Machine-learning estimates, not calculations

At the ML-predicted HSE06 level, Se migration by the interstitial mechanism in GeO2 in P3121 (α-quartz, charge 0) shows a migration enthalpy of 1.04 eV. At the ML-r2SCAN level, Te migration by the vacancy mechanism in Au in Fm-3m (fcc, on Au's site, paired with a vacancy of Au) shows a migration enthalpy of 0.66 eV. According to ML-predicted r2SCAN, Br(i)^+1 in Cu2O in Pn-3m (cuprite) has an energy barrier for diffusion (excluding formation) of 0.46 eV. According to surrogate r2SCAN, B atom at an interstitial site in charge state -1 in monoclinic HfO2 has a migration enthalpy of 1.66 eV.